| formula | space group | case | method | remark | result |
|---|---|---|---|---|---|
| Fm-3m Au(111) on R-3m RbHoSe2(10-14), fit 3 | - | - | ML-r2SCAN+rVV10 | this method failed a lab check | work of separation 0.85 J/m² |
| FeTiO3F | Cc | - | ML-HSE06, on the structure from r2SCAN+U | - | electronic permittivity 4.97 |
| Cs5BiMo4O16 | C2/c | F on O's site | ML-r2SCAN with HSE06 band edges | further charges may be stable | transition level above valence band (0/-1) 4.41 eV |
| Ni2Sc | I4/mmm | (107) surface | ML-r²SCAN | - | work function 3.78 eV |
| Ba0.5Ca0.5HfO3/KNbO3 heterojunction on a (001) SrTiO3 substrate | - | - | an ML model of a dielectric-dependent hybrid + SOC | this method failed a lab check | hole barrier from the first layer into the second -0.18 eV |
| non-crystalline Al2O3-GeO2 (46.2 mol% GeO2, balance Al2O3) | - | - | ML-r²SCAN | a learned potential made the glass | static dielectric constant 8.8 |
| non-crystalline In2O3-GeO2-WO3 (36.1 mol% In2O3 and 16.3 mol% WO3, balance GeO2) | - | - | ML-r2SCAN+rVV10 | a learned potential made the glass | formation energy -1.84 eV/atom |
| ZnBe2Se3 | Cc | Tb replacing Zn | ML-HSE06 | further charges may be stable; 4f levels left out | transition level above valence band (+1/0) 2.89 eV |
| Cu2MnGeS4 | I-42m | neutral Ge-site vacancy, Ge-rich | ML-r²SCAN | - | defect formation energy 3.16 eV |
| BeCdSn2As4 | I-4 | interstitial H atom, in the growth that favours it most | ML-r2SCAN+rVV10 with HSE06 band edges | further charges may be stable | formation energy with Fermi level in mid gap 1.58 eV |
| Mg3P2O8(011) (P21/c) on a ZrNi3(0001) (P63/mmc) substrate | - | - | ML-r2SCAN+rVV10 | this method failed a lab check | work of separation 1.15 J/m² |
| ML arsenene/Pb(100) interface | - | - | ML-r2SCAN+rVV10 with HSE06 band edges | this method failed a lab check | electron barrier 0.62 eV |
| non-crystalline In80Se9Te6Ge5 | - | - | ML-r2SCAN+rVV10 | a learned potential made the glass | Young's modulus 40.0 GPa |
| BaSe(100) (Fm-3m)/Ge(100) (Fd-3m) interface | - | - | ML-r2SCAN+rVV10 with HSE06 band edges | - | valence offset (film less substrate) -2.02 eV |
| NaPr2WO6 | P21/c | (100) surface, from the bulk band edges | ML-r²SCAN | 4f levels left out | ionization potential 2.49 eV |
| non-crystalline Ge41Se27Te22S10 | - | - | ML-r2SCAN+rVV10 | a learned potential made the glass | density 4.69 g/cm³ |
| LiZrTi2Sn2 | Pnma | - | ML-r²SCAN | - | plasma frequency 1.76 eV |
| CsCuPu2S4 | Cmcm | (131) surface, from the bulk band edges | ML-HSE06 | - | ionization potential 4.36 eV |
| SrLa5In4 | P4/mmm | - | ML-r²SCAN | - | shear modulus 18.6 GPa |
| ZnSb | Pbca | Sn replacing Sb | ML-HSE06 | further charges may be stable | transition level above valence band (0/-1) 0.00 eV |
| CuSc6S4 | R-3m | neutral S-site vacancy, S-rich | ML-r²SCAN | - | defect formation energy 4.63 eV |
| Pt2Ge on ZnTe(110) | - | - | ML-r2SCAN with HSE06 band edges | this method failed a lab check | electron barrier 1.19 eV |
| ScPd2Ga/diamond(110) stack | - | - | ML-r2SCAN with HSE06 band edges | this method failed a lab check | electron barrier 4.26 eV |
| Cu4GaAl | C2/m | - | ML-r²SCAN | - | estimated band gap 0.00 eV |